Machine-learning estimates, not calculations

Compound  Method  Remark  Result
MgGeAs$_2$(001) on top of Ba$_2$SnO$_4$(001)  ML-predicted r2SCAN+rVV10  -  ideal work of separation (W$_{sep}$) 1 J m-2
Ti$_2$AlN(0001) on top of Ag(110)  ML-predicted r2SCAN+rVV10  -  ideal work of separation (W$_{sep}$) 3.1 J m-2
YbHg(110) on top of Zn$_2$PN$_3$(100)  ML-predicted r2SCAN+rVV10  this method failed a lab check: work of separation  ideal work of separation (W$_{sep}$) 1.6 J m-2
Ti(0001) in contact with anti-CdI2-structured Nb$_2$C(0001)  ML-predicted r2SCAN+rVV10  this method has passed no lab check, and failed one on pairs that react  separation work 4.8 J m-2
Th(100) on top of OsSi(100)  ML-predicted r2SCAN+rVV10  this method failed a lab check: work of separation  ideal work of separation (W$_{sep}$) 4.1 J m-2
MgPd(110) on top of YIr$_2$(100)  ML-predicted r2SCAN+rVV10  -  ideal work of separation (W$_{sep}$) 3 J m-2
WTe$_2$(001) on top of YZn(100)  ML-predicted r2SCAN+rVV10  -  ideal work of separation (W$_{sep}$) 1.6 J m-2
cubic PbTiO$_3$(100) on top of BP(100)  ML-predicted r2SCAN+rVV10  -  ideal work of separation (W$_{sep}$) 2 J m-2
Hf$_2$Te(001) on top of CaCd$_2$As$_2$(0001)  ML-predicted r2SCAN+rVV10  this method failed a lab check: work of separation  ideal work of separation (W$_{sep}$) 0.7 J m-2
WTe$_2$(001) on top of Ag(100)  ML-predicted r2SCAN+rVV10  -  ideal work of separation (W$_{sep}$) 0.9 J m-2
Tm(10-11) on top of Pt$_2$Si$_3$(0001)  ML-predicted r2SCAN+rVV10  -  ideal work of separation (W$_{sep}$) 3.8 J m-2
P-3m1 Sb2Te(0001) on P4/mmm TiAlN2(001) [rock salt (100)]  ML-predicted r2SCAN+rVV10  -  ideal work of separation (W$_{sep}$) 1 J m-2
Pnnm RuP2(101) on Cmce Ba2PdF6(100)  ML-predicted r2SCAN+rVV10  -  ideal work of separation (W$_{sep}$) 1.1 J m-2
CdSiAs$_2$(101) on top of tetragonal PbTiO$_3$(210)  ML-predicted r2SCAN+rVV10  -  ideal work of separation (W$_{sep}$) 0.5 J m-2
Ti$_6$Ge$_5$(011) on top of rhombohedral Ga$_2$O$_3$(10-11)  ML-predicted r2SCAN+rVV10  this method failed a lab check: work of separation  ideal work of separation (W$_{sep}$) 2.6 J m-2
ZrW$_2$(111) on top of rhombohedral InSe(0001)  ML-predicted r2SCAN+rVV10  this method failed a lab check: work of separation  ideal work of separation (W$_{sep}$) 2.2 J m-2